Values estimated by a neural network for materials that may not exist:

β-(AlₓGa₁₋ₓ)₂O₃ (x = 0.125)/β-AlₓIn₁₋ₓGaO₃ (x = 0.5) heterostructure on a (010) β-Ga₂O₃ substrate / an ML model of a dielectric-dependent hybrid + spin-orbit coupling (remark: this method failed a lab check) / band offset VBM(β-Al₀.₂₅Ga₁.₇₅O₃) − VBM(β-Al₀.₅In₀.₅GaO₃): -0.2 eV
K₀.₅Na₀.₅Ta₀.₂₅Nb₀.₇₅O₃/SrₓPb₁₋ₓTiO₃ (x = 0.5) heterostructure on a (001) KNbO₃ substrate / an ML model of a dielectric-dependent hybrid + spin-orbit coupling (remark: this method failed a lab check) / band offset VBM(K₀.₅Na₀.₅Ta₀.₂₅Nb₀.₇₅O₃) − VBM(Sr₀.₅Pb₀.₅TiO₃): -0.9 eV
β-AlₓIn₁₋ₓGaO₃ (x = 0.75)/β-(AlₓGa₁₋ₓ)₂O₃ (x = 0.625) heterostructure on a (−201) β-Ga₂O₃ substrate / an ML model of a dielectric-dependent hybrid + spin-orbit coupling (remark: this method failed a lab check) / band offset VBM(β-Al₀.₇₅In₀.₂₅GaO₃) − VBM(β-Al₁.₂₅Ga₀.₇₅O₃): 0.3 eV
KNbO₃/KTaₓNb₁₋ₓO₃ (x = 0.75) heterostructure on a (001) KTa₀.₇₅Nb₀.₂₅O₃ substrate / an ML model of a dielectric-dependent hybrid + spin-orbit coupling (remark: this method failed a lab check) / band offset VBM(KNbO₃) − VBM(KTa₀.₇₅Nb₀.₂₅O₃): 0.1 eV
PbHfO₃/NaSbO₃ heterostructure on a (001) LSAT substrate / an ML model of a dielectric-dependent hybrid + spin-orbit coupling (remark: this method failed a lab check) / band offset VBM(PbHfO₃) − VBM(NaSbO₃): 1.9 eV
AgNbO₃/CaHfₓSn₁₋ₓO₃ (x = 0.5) heterostructure on a (001) NdScO₃ substrate / an ML model of a dielectric-dependent hybrid + spin-orbit coupling (remark: this method failed a lab check) / band offset VBM(AgNbO₃) − VBM(CaHf₀.₅Sn₀.₅O₃): 1.5 eV
BaₓSr₁₋ₓTiO₃ (x = 0.5)/SrZrₓSn₁₋ₓO₃ (x = 0.5) heterostructure on a (001) BiAl₀.₂₅Sc₀.₇₅O₃ substrate / an ML model of a dielectric-dependent hybrid + spin-orbit coupling (remark: this method failed a lab check) / band offset VBM(Ba₀.₅Sr₀.₅TiO₃) − VBM(SrZr₀.₅Sn₀.₅O₃): 1.0 eV
PbSnO₃/SrZrₓHf₁₋ₓO₃ (x = 0.5) heterostructure on a (001) PbHfO₃ substrate / an ML model of a dielectric-dependent hybrid + spin-orbit coupling (remark: this method failed a lab check) / band offset VBM(PbSnO₃) − VBM(SrZr₀.₅Hf₀.₅O₃): 1.0 eV
BaₓCa₁₋ₓHfO₃ (x = 0.5)/YAlₓSc₁₋ₓO₃ (x = 0.5) heterostructure on a (001) KTaO₃ substrate / an ML model of a dielectric-dependent hybrid + spin-orbit coupling (remark: this method failed a lab check) / band offset VBM(Ba₀.₅Ca₀.₅HfO₃) − VBM(YAl₀.₅Sc₀.₅O₃): -0.5 eV
CaTiO3/PbTi0.5Ge0.5O3 on LaScO3(001) / an ML model of a dielectric-dependent hybrid + spin-orbit coupling (remark: this method failed a lab check) / band offset VBM(CaTiO₃) − VBM(PbTi₀.₅Ge₀.₅O₃): -0.8 eV
LaScO₃/KₓNa₁₋ₓSbO₃ (x = 0.5) heterostructure on a (001) LaGaO₃ substrate / an ML model of a dielectric-dependent hybrid + spin-orbit coupling (remark: this method failed a lab check) / band offset VBM(LaScO₃) − VBM(K₀.₅Na₀.₅SbO₃): 0.7 eV
PbSnO₃/KTaO₃ heterostructure on a (001) La₀.₅Y₀.₅ScO₃ substrate / an ML model of a dielectric-dependent hybrid + spin-orbit coupling (remark: this method failed a lab check) / band offset VBM(PbSnO₃) − VBM(KTaO₃): 0.6 eV
AgSbO3/KTa0.5Nb0.5O3 on KNbO3(001) / an ML model of a dielectric-dependent hybrid + spin-orbit coupling (remark: this method failed a lab check) / band offset VBM(AgSbO₃) − VBM(KTa₀.₅Nb₀.₅O₃): 0.7 eV
K₀.₅Na₀.₅Ta₀.₇₅Nb₀.₂₅O₃/SrSnO₃ heterostructure on a (001) Ba₀.₅Pb₀.₅Hf₀.₂₅Sn₀.₇₅O₃ substrate / an ML model of a dielectric-dependent hybrid + spin-orbit coupling (remark: this method failed a lab check) / band offset VBM(K₀.₅Na₀.₅Ta₀.₇₅Nb₀.₂₅O₃) − VBM(SrSnO₃): 0.7 eV
PbTiO3/LaScO3 on LSAT(001) / an ML model of a dielectric-dependent hybrid + spin-orbit coupling (remark: this method failed a lab check) / band offset VBM(PbTiO₃) − VBM(LaScO₃): 1.1 eV
NaTaO₃/KTaO₃ heterostructure on a (001) BaZr₀.₂₅Ti₀.₇₅O₃ substrate / an ML model of a dielectric-dependent hybrid + spin-orbit coupling (remark: this method failed a lab check) / band offset VBM(NaTaO₃) − VBM(KTaO₃): 0.0 eV
β-(InₓGa₁₋ₓ)₂O₃ (x = 0.125)/β-(InₓGa₁₋ₓ)₂O₃ (x = 0.25) heterostructure on a (010) β-AlGaO₃ substrate / an ML model of a dielectric-dependent hybrid + spin-orbit coupling (remark: this method failed a lab check) / band offset VBM(β-In₀.₂₅Ga₁.₇₅O₃) − VBM(β-In₀.₅Ga₁.₅O₃): -0.1 eV
NaSbO₃/BaTiO₃ heterostructure on a (001) SrTiO₃ substrate / an ML model of a dielectric-dependent hybrid + spin-orbit coupling (remark: this method failed a lab check) / band offset VBM(NaSbO₃) − VBM(BaTiO₃): -1.2 eV
β-(AlₓIn₁₋ₓ)₂O₃ (x = 0.75)/β-Ga₂O₃ heterostructure on a (−201) β-Al₀.₂₅In₀.₂₅Ga₁.₅O₃ substrate / an ML model of a dielectric-dependent hybrid + spin-orbit coupling (remark: this method failed a lab check) / band offset VBM(β-Al₁.₅In₀.₅O₃) − VBM(β-Ga₂O₃): -0.1 eV
KNbO₃/SrSnₓTi₁₋ₓO₃ (x = 0.75) heterostructure on a (001) LaGa₀.₂₅Sc₀.₇₅O₃ substrate / an ML model of a dielectric-dependent hybrid + spin-orbit coupling (remark: this method failed a lab check) / band offset VBM(KNbO₃) − VBM(SrSn₀.₇₅Ti₀.₂₅O₃): 0.5 eV
β-Al0.25In0.25Ga1.5O3/β-Al0.75Sc0.25GaO3 on β-Ga2O3(001) / an ML model of a dielectric-dependent hybrid + spin-orbit coupling (remark: this method failed a lab check) / band offset VBM(β-Al₀.₂₅In₀.₂₅Ga₁.₅O₃) − VBM(β-Al₀.₇₅Sc₀.₂₅GaO₃): 0.1 eV
NaSbO3/SrZr0.5Hf0.5O3 on PbSn0.5Ti0.5O3(001) / an ML model of a dielectric-dependent hybrid + spin-orbit coupling (remark: this method failed a lab check) / band offset VBM(NaSbO₃) − VBM(SrZr₀.₅Hf₀.₅O₃): -0.2 eV
β-Al₀.₅In₀.₂₅Ga₁.₂₅O₃/β-(AlₓGa₁₋ₓ)₂O₃ (x = 0.75) heterostructure on a (−201) β-Al₁.₅In₀.₂₅Ga₀.₂₅O₃ substrate / an ML model of a dielectric-dependent hybrid + spin-orbit coupling (remark: this method failed a lab check) / band offset VBM(β-Al₀.₅In₀.₂₅Ga₁.₂₅O₃) − VBM(β-Al₁.₅Ga₀.₅O₃): 0.6 eV
KTaO₃/SrHfₓSn₁₋ₓO₃ (x = 0.25) heterostructure on a (001) Ba₀.₅Sr₀.₅Zr₀.₇₅Hf₀.₂₅O₃ substrate / an ML model of a dielectric-dependent hybrid + spin-orbit coupling (remark: this method failed a lab check) / band offset VBM(KTaO₃) − VBM(SrHf₀.₂₅Sn₀.₇₅O₃): 0.6 eV
β-(AlₓGa₁₋ₓ)₂O₃ (x = 0.125)/β-Ga₂O₃ heterostructure on a (010) β-B₂O₃ substrate / an ML model of a dielectric-dependent hybrid + spin-orbit coupling (remark: this method failed a lab check) / band offset VBM(β-Al₀.₂₅Ga₁.₇₅O₃) − VBM(β-Ga₂O₃): 0.0 eV
PbZrₓTi₁₋ₓO₃ (x = 0.5)/LaAlₓLu₁₋ₓO₃ (x = 0.5) heterostructure on a (001) BaHf₀.₇₅Ti₀.₂₅O₃ substrate / an ML model of a dielectric-dependent hybrid + spin-orbit coupling (remark: this method failed a lab check) / band offset VBM(PbZr₀.₅Ti₀.₅O₃) − VBM(LaAl₀.₅Lu₀.₅O₃): 0.6 eV
PbZrₓTi₁₋ₓO₃ (x = 0.25)/SrₓCa₁₋ₓHfO₃ (x = 0.5) heterostructure on a (001) PrScO₃ substrate / an ML model of a dielectric-dependent hybrid + spin-orbit coupling (remark: this method failed a lab check) / band offset VBM(PbZr₀.₂₅Ti₀.₇₅O₃) − VBM(Sr₀.₅Ca₀.₅HfO₃): 1.5 eV
PbZrₓTi₁₋ₓO₃ (x = 0.75)/BaₓSr₁₋ₓTiO₃ (x = 0.5) heterostructure on a (001) PrScO₃ substrate / an ML model of a dielectric-dependent hybrid + spin-orbit coupling (remark: this method failed a lab check) / band offset VBM(PbZr₀.₇₅Ti₀.₂₅O₃) − VBM(Ba₀.₅Sr₀.₅TiO₃): 0.6 eV
LaAlₓLu₁₋ₓO₃ (x = 0.25)/BaZrO₃ heterostructure on a (001) LaScO₃ substrate / an ML model of a dielectric-dependent hybrid + spin-orbit coupling (remark: this method failed a lab check) / band offset VBM(LaAl₀.₂₅Lu₀.₇₅O₃) − VBM(BaZrO₃): 0.9 eV
CaSnO₃/Ba₀.₅Pb₀.₅Hf₀.₇₅Ti₀.₂₅O₃ heterostructure on a (001) SrTiO₃ substrate / an ML model of a dielectric-dependent hybrid + spin-orbit coupling (remark: this method failed a lab check) / band offset VBM(CaSnO₃) − VBM(Ba₀.₅Pb₀.₅Hf₀.₇₅Ti₀.₂₅O₃): -1.5 eV
SrₓCa₁₋ₓSnO₃ (x = 0.5)/LaGaₓSc₁₋ₓO₃ (x = 0.5) heterostructure on a (001) SrHfO₃ substrate / an ML model of a dielectric-dependent hybrid + spin-orbit coupling (remark: this method failed a lab check) / band offset VBM(Sr₀.₅Ca₀.₅SnO₃) − VBM(LaGa₀.₅Sc₀.₅O₃): -0.7 eV
β-AlInₓGa₁₋ₓO₃ (x = 0.25)/β-Al₀.₅In₀.₂₅Ga₁.₂₅O₃ heterostructure on a (001) β-Al₀.₅Ga₁.₅O₃ substrate / an ML model of a dielectric-dependent hybrid + spin-orbit coupling (remark: this method failed a lab check) / band offset VBM(β-AlIn₀.₂₅Ga₀.₇₅O₃) − VBM(β-Al₀.₅In₀.₂₅Ga₁.₂₅O₃): -0.2 eV